K6Na3Al3C3F22 (space group R3, No. 146) / ML-r2SCAN / vibrational contribution to the free energy at 200 K 43 meV per atom
CuGaSeS (space group Cc, No. 9) / ML-r2SCAN / vibrational contribution to the free energy at 200 K 11 meV per atom
PtAc6Ga2O8 (space group Fm-3m, No. 225) / ML-r2SCAN / vibrational contribution to the free energy at 200 K 18 meV per atom
Ge2Se3S (space group P2, No. 3) / ML-r2SCAN / vibrational contribution to the free energy at 200 K 5 meV per atom